# Machine-learning estimates for real and hypothetical materials (not simulated directly)

[ML-r2SCAN+rVV10] Re(0001)/CaO(001) interface (remark: this method failed a lab check): ideal work of separation = 1.00 J/m2
[ML-r2SCAN+rVV10] Li(110) on VN(001) (rock salt structure) (remark: this method failed a lab check): ideal work of separation = 1.68 J/m2